Estimated by a model fitted to DFT

wurtzite GaN, nearest-neighbour configuration of the F interstitial and a single N interstitial / estimated HSE06 (remark: shallow levels aren't counted) / transition level above valence band (0/-1): 2.5 eV
Co (P63/mmc), O migration by the vacancy mechanism, hcp, on Co's site, paired with a vacancy of Co / ML-r2SCAN / kinetic barrier to long-range diffusion: 0.77 eV
orthorhombic Si2N2O, Ba on Si's site next to Mg on Si's site / estimated HSE06 (remark: shallow levels aren't counted) / -1/-2 thermodynamic level (from VBM): 2.42 eV
4H-SiC, nearest-neighbor pair of substitutional Mg on the Si sublattice and As substituting for Si / estimated HSE06 / binding energy at E_F = mid-gap: 0.9 eV
InP (F-43m), interstitial Mo atom in charge state +2, zinc-blende / estimated r2SCAN / migration energy: 1.16 eV
α-quartz SiO2, Li at an interstitial site paired with one Cu atom in place of a host Si atom at nearest-neighbour distance / ML-predicted HSE06 / binding energy (positive if they attract) (Fermi level at the conduction band's bottom): 1.61 eV
diamond cubic Si (Fd-3m), W on Si's site next to interstitial Cr / surrogate HSE06 (remark: shallow levels aren't counted) / +2/+1 ionization level above the VBM: 0.4 eV
InGaZnO4 (P2/m), Sn_Ga-Na_i pair, an ordered alloy / ML-predicted HSE06 / stabilization energy of the pair in Sn_Ga(+1) + Na_i(+1) → Sn_Ga–Na_i(+2): -0.34 eV